ML-r²SCAN predicts that monoclinic Ga₃AsN₄ [Cm] has an electronic permittivity by r2SCAN of 5.87. ML-HSE06, on the structure from r2SCAN predicts that monoclinic Gd₅La₃O₁₂ [C2] has an electronic permittivity of 3.77. ML-r²SCAN predicts that Lu2Te2BrClO6 [P1] has an electronic permittivity of 3.75. ML-HSE06, on the structure from r2SCAN+rVV10 predicts that orthorhombic ScSbS₃ [Pnma] has an electronic permittivity in HSE06 of 7.86. ML-r2SCAN+U and HSE06 predicts that rhombohedral MnGe(SiO₃)₂ [R3̄] has an electronic permittivity of 3.33. ML-r²SCAN gives BaCaGeSnO6 [F-43m] an electronic permittivity by r2SCAN of 4.18. ML-HSE predicts that monoclinic NaNdP₄O₁₂ [P2₁/c] has an electronic permittivity of 2.53. ML-HSE06, on the structure from r2SCAN predicts that monoclinic Ba₂Ca₂Sc₂Al₄Te₂O₁₇ [P2₁/c] has an electronic permittivity in HSE06 of 3.52.